A fitted model's guesses for possibly hypothetical materials

Calculations on Y4ZrIn5Pt [#111] with ML-r2SCAN yield a resistivity at 300 K of 59 μΩ cm. Calculations on CaTlAgBi4 [C2/m] with ML-PBEsol with spin–orbit coupling yield a resistivity at 300 K of 72 μΩ cm. Calculations on PdW [#227] with ML-PBEsol with spin–orbit coupling yield a resistivity at 300 K of 15.8 μΩ cm. With ML-PBEsol with spin–orbit coupling, we obtain for Ba4Ca3Bi4Sb2 [#122] a resistivity at 300 K of 121 μΩ cm. Calculations on Cu4Ni6B15 [P21/c] with ML-r2SCAN yield a resistivity at 300 K of 33.0 μΩ cm. With ML-r2SCAN, we obtain for ScTaN2 [#166] a resistivity at 300 K of 24.2 μΩ cm. With ML-r2SCAN, we obtain for Sc4NbGa4Re6 [#156] a resistivity at 300 K of 110 μΩ cm. Calculations on Sc2Ir3Ga5 [Cmc21] with ML-r2SCAN yield a resistivity at 300 K of 64 μΩ cm.